{"compound": "Ag1 Co2 La1", "space_group": "R-3m, no. 166", "method": "ML-DFT-r2SCAN", "spectral position of the reflectivity minimum [nm]": 541}
{"compound": "La2Ni4SnSb3", "space_group": "P-4m2", "method": "ML-DFT-r2SCAN", "spectral position of the reflectivity minimum [nm]": 455}